# Machine-learning estimates for possibly hypothetical materials

Crystal; Symmetry; Method; Remark; Estimated band-gap energy [eV]
ErBH₃Br₃; Imm2; ML-r2SCAN+rVV10; 4f levels left out; 4.0
barium cadmium rhenium oxide (BaCd₂Re₂O₉); R3̄m; ML-r2SCAN meta-GGA; -; 0.0
Sc-Zr-Al compound ScZr₂Al₃; Imma; ML-r2SCAN meta-GGA; -; 0.0
Ho5Sn3C; Pm; ML-r2SCAN meta-GGA; 4f levels left out; 0.0
strontium yttrium telluride (SrY₂Te₄); Cmcm; ML-r2SCAN meta-GGA; -; 0.8
Mg-Pd-Zn compound MgPd₂Zn₉; R3̄m; ML-r2SCAN meta-GGA; -; 0.0
Li2NbCN3; P-1; ML-r2SCAN meta-GGA; -; 1.1
bismuth aluminum antimonide (Bi₁₀Al₃Sb₃); P6̄2m; ML-r2SCAN meta-GGA; -; 0.0
yttrium bismuth antimonide (Y₃BiSb₂); Immm; ML-r2SCAN+rVV10; -; 0.0
Cs₂MgGeTe₄; C2; ML-r2SCAN+rVV10; -; 1.3
potassium silver bismuth chloride (K₂AgBiCl₆); Fm3̄m; ML-r2SCAN+rVV10; -; 2.2
V2CoNi; P4/nmm; ML-r2SCAN meta-GGA; -; 0.0
Ba18BiBAu9O4; P-62m; ML-r2SCAN meta-GGA; -; 0.0
zirconium nickel selenide (Zr₃NiSe); Cmcm; ML-r2SCAN meta-GGA; -; 0.0
Y-Al-Ga-Pt compound Y₄Al₂Ga₁₁Pt₃; Immm; ML-r2SCAN meta-GGA; -; 0.0
Co₁₀Ge₅Te₂SO₂₁; P1̄; ML-r2SCAN+U; -; 1.9